At the ML-r2SCAN meta-GGA level, Sr2Au3Al4Sn [P-4m2] shows an E_coh of 3.77 eV atom⁻¹.
At the ML-r2SCAN meta-GGA level, Ti4InN2 [Cmcm] shows an E_coh of 5.62 eV atom⁻¹.
According to ML-r2SCAN meta-GGA, Rh5CoSe8 [R-3m] has an E_coh of 4.19 eV atom⁻¹.
At the ML-r²SCAN+rVV10 level, Zn5Te4S [P3m1] shows an E_coh of 2.71 eV atom⁻¹.
According to ML-r2SCAN meta-GGA, Y2CuGa7 [P4mm] has an E_coh of 3.67 eV atom⁻¹.
At the ML-r²SCAN+rVV10 level, C4H12Sn3Sb20 [P-1] shows an E_coh of 3.20 eV atom⁻¹.
At the ML-r2SCAN meta-GGA level, Al16Cr3Ni12Mo [P-3] shows an E_coh of 4.48 eV atom⁻¹.
According to ML-r2SCAN meta-GGA, Ta3Fe8Si6C [P3m1] has an E_coh of 5.71 eV atom⁻¹.
According to ML-r2SCAN meta-GGA, Ba3CaNiOsO9 [P-43m] has an E_coh of 5.38 eV atom⁻¹.
According to ML-r2SCAN meta-GGA, Sr12CaSc8AlGa3 [Pbam] has an E_coh of 2.80 eV atom⁻¹.
At the ML-r2SCAN meta-GGA level, Li2MgGe2N4 [R-3m] shows an E_coh of 4.08 eV atom⁻¹.
At the ML-r2SCAN meta-GGA level, MgSrP2O7 [P-1] shows an E_coh of 5.67 eV atom⁻¹.
According to ML-r2SCAN meta-GGA, V5Sr3F12 [P-62m] has an E_coh of 5.23 eV atom⁻¹.
According to ML-r²SCAN+rVV10, SrLa2Te3 [P-3m1] has an E_coh of 4.86 eV atom⁻¹.
At the ML-r²SCAN+rVV10 level, CrTaO4 [P2/m] shows an E_coh of 6.76 eV atom⁻¹.
According to ML-r2SCAN meta-GGA, Ta2Ni3Ir3 [Pmmm] has an E_coh of 6.96 eV atom⁻¹.